Surrogate-model predictions

At the surrogate r²SCAN+rVV10 level, ZnWO₄(010) grown on PbCl₂(001) shows an ideal work of separation of 0.4 J/m2.